Neural-network predictions for possibly hypothetical materials:

Crystal & Space group & System & Theory & Remark & Result \\
\hline
Mg$_{2}$Hg & Pnma, No. 62 & (210)-oriented surface & ML-r²SCAN & - & E$_{ads}$(H) from r2SCAN -0.17 eV \\
P21/c NdS2(011) on P-4m2 AlInP2(100) [zincblende (110)], fit 2 & - & - & ML-r2SCAN+rVV10 & this method failed a lab check & ideal work of separation 0.90 J m-2 \\